Surrogate-model predictions

Task: estimate the estimated HSE06 result for substitutional Lu on the Hf sublattice beside C replacing an O atom in o-HfO2 in Pca21.
Answer: binding energy (positive if they attract) (between neutral defects) 2.88 eV